Machine-learning estimates for possibly hypothetical materials:

Ga2Li3BTe2S4 in I-42d, Li-site In; ML-HSE06 hybrid DFT (remark: further charges may be stable); (+1/0) thermodynamic transition level above the valence band edge 1.93 eV
BaCeN2 in P4/nmm, interstitial Ba; ML-HSE06 hybrid DFT (remark: further charges may be stable); (+1/0) thermodynamic transition level above the valence band edge 1.71 eV
TaS2 contact to 1L-SnSe2; ML-r2SCAN+rVV10; ideal work of separation (unrelaxed) 0.25 J m-2
HfAs in P63/mmc; ML-r2SCAN meta-GGA; predicted E_g 0.00 eV
Sn2Zr3Lu4Ge2O20 in C2; ML-r2SCAN meta-GGA; optical dielectric constant 4.11
a-Mg0.23Te0.06S0.71; ML-r2SCAN with HSE06's shift (remark: a learned potential made the glass; this method failed a lab check); predicted Tauc band gap 2.12 eV
PAs in C2/m, (2 0 -1) slab, from the bulk band edges; ML-r2SCAN+rVV10; valence band maximum below the vacuum level 4.66 eV
GaAuMgSc in Cmme; ML-r2SCAN meta-GGA; compression modulus 86 GPa
InGeSe in bilayer form; ML-r2SCAN+rVV10 (remark: this method failed a lab check); W_sep 0.252 J m-2
Ca2PbO4 in P21/c, neutral missing O atom, μ_O at the O-rich limit; ML-r2SCAN meta-GGA; defect formation enthalpy ΔH_f 1.97 eV
Ca0.65La0.35 amorphous alloy; ML-r2SCAN meta-GGA (remark: a learned potential made the glass); mass per unit volume 2.94 g cm⁻³
amorphous Hf85Sc9Ti6 oxide; ML-r2SCAN meta-GGA (remark: a learned potential made the glass); ε_s 19.7